Neural-network predictions (not calculations)

InAlP (In content 87.5%)/CdSTe (Te content 37.5%) heterojunction, coherently strained to (001)-oriented In₀.₈₇₅Al₀.₁₂₅P
functional: ML-HSE06 + spin-orbit coupling
remark: this method failed a lab check
valence band offset E_v(first layer) − E_v(second layer): -0.21 eV

InAlP (In content 68.75%)/InGaP (In content 37.5%) heterojunction, coherently strained to (001)-oriented GaAs
functional: ML-HSE06 + spin-orbit coupling
remark: this method failed a lab check
valence band offset E_v(first layer) − E_v(second layer): -0.11 eV

CdSTe (Te content 12.5%)/Hg₀.₄₃₇₅Cd₀.₅₆₂₅S₀.₆₈₇₅Te₀.₃₁₂₅ heterojunction, coherently strained to (001)-oriented ZnTe
functional: ML-HSE06 + spin-orbit coupling
remark: this method failed a lab check
valence band offset E_v(first layer) − E_v(second layer): -0.42 eV

AlAs/In₀.₁₈₇₅Al₀.₃₁₂₅Ga₀.₅As heterojunction, coherently strained to (001)-oriented GaP
functional: ML-HSE06 + spin-orbit coupling
remark: this method failed a lab check
valence band offset E_v(first layer) − E_v(second layer): -0.50 eV

ZnO/InGaN (In content 37.5%) heterojunction, coherently strained to (0001)-oriented GaN
functional: ML-HSE06 + spin-orbit coupling
remark: this method failed a lab check
valence band offset E_v(first layer) − E_v(second layer): -0.27 eV

Al₀.₄₃₇₅Ga₀.₅₆₂₅P₀.₆₈₇₅Sb₀.₃₁₂₅/InAs heterojunction, coherently strained to (110)-oriented InAs
functional: ML-HSE06 + spin-orbit coupling
remark: this method failed a lab check
valence band offset E_v(first layer) − E_v(second layer): 0.21 eV

Si0.6875Ge0.3125/Si0.96875Ge0.03125 on Si0.59Ge0.41(001)
functional: ML-HSE06 + spin-orbit coupling
remark: this method failed a lab check
valence band offset E_v(first layer) − E_v(second layer): 0.14 eV

In0.875Ga0.125As/In0.8125Al0.1875P on InP0.8125Sb0.1875(001)
functional: ML-HSE06 + spin-orbit coupling
remark: this method failed a lab check
valence band offset E_v(first layer) − E_v(second layer): 0.38 eV